Estimates, from a fitted model

Columns: ML-estimated relative permittivity; ML-estimated Debye temperature [K]; ML-estimated bulk modulus [GPa]
Sr3CaAs2O, 25 291 53
NaVCl2O2, 8 261 24
KSbSO6 (Fd-3m), 8 381 58
DyTiNbO6, 27 482 160
AgTa0.8Nb0.2O3, 320 366 170
TaTiGaO6, 36 573 210
Sc2Se3 (scandium(III) selenide), 20 297 56
Zn4YB3O10, 9 479 130
NdFe3Al4O12, 19 678 220
AgP4IO6 (P6/mmm, No. 191), 7.8 251 26
Gd0.7Y0.3CoO2.968 (Pnma, No. 62), 18 504 190
KCa4Ga3O9, 11 440 90
SrPr2Fe2O7 (I4/mmm, No. 139), 27 447 150
NaCo0.2Sn1.8O4, 11 445 130
In4MoPbO9, 38 362 150
Nd0.15La0.85MnO3.15, 19 450 140